- Ca[B(OH)4]2·2H2O (P2/c): ML-r²SCAN+rVV10 universal elastic anisotropy index 0.82
- Na6Rh2Ga3 (R-3m): ML-DFT (r2SCAN) g(EF) 0.401 per eV per atom